Estimates only: a machine-learned model predicted what each named method would give, and no value below is a calculation or measurement. Some random noise has been added.

For Mg at a site normally held by Ge placed at the V3Ge (relaxed from COD 1538974)-on-Ge(110) interface (remark: an idealized interface), the dopant segregation energy at the estimated r2SCAN level of theory is -1.9 eV.
Using estimated HSE06, we find that the complex binding energy (sum of the two neutral formation energies minus that of the neutral pair) for the Se_O substitutional defect and interstitial Cu side by side in HfZrO4 is 0.26 eV.
Next is a film of Pb(111) on Ti-ended Ti2AlC(0001) (211 MAX structure) with an amount of C equivalent to 0.71 ML at the interface (remark: this method has passed no lab check, and failed one on pairs that react), where estimated r2SCAN+rVV10 puts the work of separation after relaxation at 1.92 J/m2.
At the estimated r2SCAN+rVV10 level, the relaxed work of separation for α-MoB-type MoB(112) covered first with 1.0e15 S atoms per square centimetre and then with Cu(001) (remark: this method has passed no lab check, and failed one on pairs that react) is 1.4 J/m2.
Our estimated HSE06 estimate of the pairing energy (isolated neutral defects minus neutral pair, positive if bound) for Mn at an interstitial site as a nearest neighbour of a single Fe interstitial in InGaAs2 is about 2.36 eV.
System: a single Cd atom replacing In and an empty As lattice site in adjacent positions in the In0.5Ga0.5As, with In and Ga in alternate (001) planes (the real alloy is mostly random) lattice; functional: estimated HSE06; pair binding strength (energy by which the neutral pair lies below its separate neutral constituents): 1.37 eV.
Note that the estimated r2SCAN segregation energy (best interface site versus semiconductor bulk, negative values favour pile-up) for Al at a site normally held by Ge at the C49-TiSi2/Ge(111) interface (remark: an idealized interface) is -0.4 eV.
Based on estimated HSE06, the neutral-state binding energy for a substitutional Si atom as a nearest neighbour of N on a host lattice site in Ge (Fd-3m) is estimated at 0.31 eV.
We consider a defect pair in zinc-blende ZnSe with the Te_Se substitutional defect next to interstitial B, for which the estimated HSE06 pair binding energy (neutral charge states, negative if unbound) is 0.1 eV.
If you need the neutral-pair binding energy (positive when the pair is more stable than its separate neutral parts) for the Ti_C substitutional defect and an extra Al atom between lattice sites side by side in C, estimated HSE06 gives 3.6 eV.
When the Sb3NV complex in silicon is treated with estimated HSE06, the vacancy-dopant cluster binding energy (amount by which the neutral cluster lies below all its isolated neutral parts) is 7.1 eV.
In this work, the interfacial segregation energy for one As atom in place of a host Si atom at the plane of contact between PdGa5 and Si(110) (remark: an idealized interface) at the estimated r2SCAN level is -0.87 eV.
